Estimated by a model fitted to DFT

{"compound": "hexagonal Zr(10-11) on orthorhombic PtSi(011)", "method": "estimated r2SCAN+rVV10", "work of interfacial separation [J m-2]": 4.1}
{"compound": "cubic PrMg2(100) on hexagonal Ho(0001)", "method": "estimated r2SCAN+rVV10", "work of interfacial separation [J m-2]": 2.2}
{"compound": "rhombohedral Ni3Se2(10-11) on orthorhombic PdSi(101)", "method": "estimated r2SCAN+rVV10", "work of interfacial separation [J m-2]": 1.6}
{"compound": "rhombohedral B(01-12) on cubic NaF(100)", "method": "estimated r2SCAN+rVV10", "work of interfacial separation [J m-2]": 0.5}
{"compound": "hexagonal C(0001) on hexagonal ZnO(10-10)", "method": "estimated r2SCAN+rVV10", "remark": "this method failed a lab check: work of separation", "work of interfacial separation [J m-2]": 0.4}
{"compound": "tetragonal NbP(103) on rhombohedral NiS(02-21)", "method": "estimated r2SCAN+rVV10", "work of interfacial separation [J m-2]": 1.7}
{"compound": "cubic NdCd(111) on hexagonal SrPd5(11-21)", "method": "estimated r2SCAN+rVV10", "work of interfacial separation [J m-2]": 3.3}
{"compound": "R-3c NdAlO3(01-12) on F-43m BeTe(110)", "method": "estimated r2SCAN+rVV10", "work of interfacial separation [J m-2]": 0.8}
{"compound": "hexagonal Hf(10-11) on orthorhombic LaScO3(100)", "method": "estimated r2SCAN+rVV10", "remark": "this method failed a lab check: work of separation", "work of interfacial separation [J m-2]": 2.1}
{"compound": "tetragonal Mo5Si3(100) on trigonal Ac2O3(0001)", "method": "estimated r2SCAN+rVV10", "remark": "this method failed a lab check: work of separation", "work of interfacial separation [J m-2]": 1.6}
{"compound": "monoclinic Hf2Te(100) on tetragonal Mo5Si3(100)", "method": "estimated r2SCAN+rVV10", "work of interfacial separation [J m-2]": 2.8}
{"compound": "tetragonal InBi(001) on TiSi2(010) (Cmcm)", "method": "estimated r2SCAN+rVV10", "work of interfacial separation [J m-2]": 1.3}